Estimated by a model fitted to DFT

When a nearest-neighbor pair of an extra, interstitial N atom and Li replacing an Al atom in alpha-Al2O3 is calculated with estimated HSE06 (remark: shallow levels aren't counted), the thermodynamic -1/-2 level above the valence band is 4.05 eV.
When a complex of K occupying one Hf site and one Fe atom in place of a host Hf atom at nearest-neighbour separation in monoclinic HfO2 [P21/c] is calculated with surrogate HSE06 (remark: shallow levels aren't counted), the -3/-4 level relative to the VBM is 2.46 eV.
When the K_i-N_i complex in w-AlN is calculated with ML-HSE06 (remark: shallow levels aren't counted), the 0/-2 level, VBM-referenced is 4.38 eV.